Surrogate-model predictions for known or invented materials (not first-principles results):

With ML-r2SCAN meta-GGA, we obtain for K3BaCu10AgS8 (space group P2/m, no. 10) a static dielectric constant of 13.

With ML-r2SCAN and r2SCAN+rVV10, we obtain for BaSrTeSe (space group R3m, no. 160) a static dielectric constant of 11.

Calculations on Ag2Ga2SiS6 (space group Cc, no. 9) with ML-r2SCAN meta-GGA yield a static dielectric constant of 9.

With ML-r2SCAN+U and HSE06, we obtain for Sr2NiSeO6 (space group P21/c) a static dielectric constant of 15.